Estimates from a network trained on simulations for possibly hypothetical materials (not simulated directly)

| formula | symmetry | theory | remark | result |
|---|---|---|---|---|
| ML Sb2Te3 supported on TiN(110) | - | ML-r2SCAN+rVV10 with HSE06 band edges | this method failed a lab check | φ_Bn -0.36 eV |
| amorphous Sb87La13 oxide | - | ML-r2SCAN | a learned potential made the glass | formation energy -1.97 eV atom⁻¹ |
| Au2TiCu (3 3 1) surface | Fm-3m, cubic | ML-BEEF-vdW, on RPBE's structures | - | E_ads(Cl) from BEEF-vdW -1.74 eV |
| β-Al1.5In0.5O3/β-Al0.75Ga1.25O3 on β-Al0.25Ga1.75O3(010) | - | an ML model of a dielectric-dependent hybrid with spin–orbit coupling | this method failed a lab check | valence band offset ΔE_v (positive if lower in β-Al0.75Ga1.25O3) -0.26 eV |
| ZnAl2Ge2 (0001) surface | P-3m1, trigonal | ML-RPBE | - | DFT (RPBE) adsorption energy for N* 0.41 eV |
| orthorhombic InSbS3(001) deposited on tetragonal BaSe3(001), fit 2 | - | ML-r2SCAN+rVV10 with HSE06 band edges | - | valence band offset ΔE_v (positive if lower in BaSe3) -0.11 eV |
| amorphous Ta96Ba4 oxide | - | ML-r2SCAN with HSE06's shift | a learned potential made the glass; this method failed a lab check | predicted Tauc bandgap E_g 4.66 eV |
| Sr2YSbO6 | Fm-3m, cubic | ML-G0W0 with spin-orbit coupling | - | predicted electronic band gap 6.38 eV |
| lead manganese tungstate | Fm-3m, cubic | ML-r2SCAN+U | - | G 54 GPa |
| SrIrNiAl5 | Imm2, orthorhombic | ML-r2SCAN | - | compression modulus 81 GPa |
| Sc3Zn2CoNi3 | P-1 | ML-r2SCAN | - | heat of formation -0.37 eV atom⁻¹ |
| Hf9MgIn2 | P4/mmm, tetragonal | ML-r2SCAN | - | predicted electronic band gap 0.00 eV |
| Y3As2O (1 1 2) surface | P4/nmm, tetragonal | ML-r2SCAN | - | WF 3.03 eV |
| Ni2Si on AlGaN2(0001) | - | ML-r2SCAN with HSE06 band edges | this method failed a lab check | φ_Bn 1.95 eV |
| ZnO(000-1)/W interface | - | ML-r2SCAN | - | interface energy E_int -0.02 J/m2 |
| calcium gallate | P21, monoclinic | ML-HSE06 | - | optical permittivity ε_opt 3.03 |